BiPt2O6 in P-31m | ML-r2SCAN | estimated band gap E$_g$ 0.0 eV
MgNb2O6 in P42/mnm, interstitial Nb | ML-DD-RSH-CAM (remark: further charges may be stable) | trap level E$_t$ − E$_v$ (+/0) 3.9 eV
LiTlCe$_2$S$_4$ in No. 63 | ML-r²SCAN+rVV10 | m$_h$ 31 m₀
NbNiPt2 in I4/mmm | ML-r2SCAN | E$_f$ -0.6 eV per atom
La$_3$AgAu$_2$ in No. 123 | ML-r2SCAN | G-modulus 19 GPa
CsY$_3$Hf$_2$Zr$_2$C$_8$ in No. 166 | ML-r²SCAN+rVV10 | G-modulus 72 GPa
ZnCd$_7$S$_6$O$_2$ in No. 121 | ML-r²SCAN+rVV10 | m$_h$ 1.2 m₀
Pnma LaYO3(100) on P63/mmc BaAgSb(11-20) | ML-r²SCAN+rVV10 with HSE06 band edges | ΔE$_v$ (LaYO$_3$ relative to BaAgSb) -3.5 eV
CoIr on amorphous HfSiO4 | ML-r2SCAN (remark: a learned potential made the glass; this method failed a lab check) | effective work function 5.0 eV
Ag2CdTiS4 in I-42m, (112) surface | ML-r²SCAN+rVV10 | VBM depth below vacuum 6.0 eV
Ba(GaH$_4$)$_2$ in No. 60 | ML-r2SCAN (remark: without LO-TO splitting) | highest Γ-point phonon frequency 1935 cm-1
(Ca3As4O16)(CaF4) in P21/m | ML-r²SCAN+rVV10 | E$_f$ -2.1 eV per atom
Bi(0001) contact on Bi$_4$Te$_3$(01-15) | ML-r²SCAN+rVV10 with HSE06 band edges (remark: this method failed a lab check) | Φ$_{Bn}$ 0.0 eV
PbTe(100)/MoSe$_2$(0001) interface | ML-r²SCAN+rVV10 with HSE06 band edges | ΔE$_v$ (PbTe relative to MoSe$_2$) 0.5 eV
Al$_2$ZnFeCu$_3$O$_7$ in No. 9, Zn diffusion via vacancies, ion charge: 2, path: the easiest | ML-r²SCAN on a learned potential's paths | activation barrier for hopping 0.9 eV
LiTaCdO$_4$ in No. 14 | ML-r2SCAN | isotopically pure average lattice thermal conductivity at room temperature (r2SCAN, BTE) 3.1 W/m-K
Nb$_4$Tc$_2$OsPt in No. 8, (20-1) facet | ML-r2SCAN | E$_{surf}$ 2.5 J/m^2
MoO$_2$ in No. 14, (100) facet | ML-r²SCAN+U | VBM depth below vacuum 5.1 eV
Ge$_2$Te$_2$S in No. 36 | ML-r²SCAN+rVV10 | bulk modulus 31 GPa
a-Al$_2$O$_3$–crystalline MoZrC$_2$ interface | ML-r2SCAN (remark: a learned potential made the glass; this method failed a lab check) | effective work function 4.0 eV
LaZn5 on GaP(001) | ML-r2SCAN | interface energy per unit area 0.2 J/m^2
Cu(111) in contact with KBr(110) (rock salt type) | ML-r²SCAN+rVV10 with HSE06 band edges | Φ$_{Bn}$ 2.3 eV
K5(O2)Br3 in C2/c | ML-r²SCAN+rVV10 | m$_h$ 16 m₀
CaBAsO$_5$ in No. 14, (11-2) facet | ML-r2SCAN | VBM depth below vacuum 7.1 eV